{"formula": "Y3ScC2I3Br", "sg": "P-3m1", "case": "at 300 K", "xc": "ML-r²SCAN+rVV10", "median group speed of heat-conducting phonon modes [km s⁻¹]": 2.11}
{"formula": "Sr₃In₂N₄", "sg": "C2/c", "case": "calculated at 300 K", "xc": "ML-r2SCAN meta-GGA", "median group speed of heat-conducting phonon modes [km s⁻¹]": 2.64}
{"formula": "Cr₂FeP₂Se₃S₃", "sg": "P1̄", "case": "calculated at 300 K", "xc": "ML-r2SCAN meta-GGA", "median group speed of heat-conducting phonon modes [km s⁻¹]": 2.71}
{"formula": "Cr₃GaMo₄O₁₆F₄", "sg": "P1̄", "case": "calculated at 300 K", "xc": "ML-r2SCAN meta-GGA", "median group speed of heat-conducting phonon modes [km s⁻¹]": 3.00}
{"formula": "Mg₃B₈W₂O₁₉", "sg": "P6̄m2", "case": "calculated at 300 K", "xc": "ML-r2SCAN meta-GGA", "median group speed of heat-conducting phonon modes [km s⁻¹]": 3.62}
{"formula": "La12Sn5S28", "sg": "P1", "case": "at 300 K", "xc": "ML-r²SCAN+rVV10", "median group speed of heat-conducting phonon modes [km s⁻¹]": 2.22}
{"formula": "HoNiBi", "sg": "F4̄3m", "case": "calculated at 300 K", "xc": "ML-r2SCAN meta-GGA", "median group speed of heat-conducting phonon modes [km s⁻¹]": 2.02}
{"formula": "AgSbO₂", "sg": "R3̄m", "case": "calculated at 300 K", "xc": "ML-r²SCAN+U", "median group speed of heat-conducting phonon modes [km s⁻¹]": 2.58}
{"formula": "Na₃MoO₄Cl", "sg": "P4/nmm", "case": "calculated at 300 K", "xc": "ML-r2SCAN meta-GGA", "median group speed of heat-conducting phonon modes [km s⁻¹]": 2.38}
{"formula": "ScW2N5", "sg": "Cmcm", "case": "at 300 K", "xc": "ML-r2SCAN meta-GGA", "median group speed of heat-conducting phonon modes [km s⁻¹]": 2.94}
{"formula": "Se₂CrHfO₆", "sg": "C2/c", "case": "calculated at 300 K", "xc": "ML-r²SCAN+U", "median group speed of heat-conducting phonon modes [km s⁻¹]": 2.33}
{"formula": "Li₂Mg₂GaAuN₄", "sg": "P2₁", "case": "calculated at 300 K", "xc": "ML-r2SCAN meta-GGA", "median group speed of heat-conducting phonon modes [km s⁻¹]": 3.02}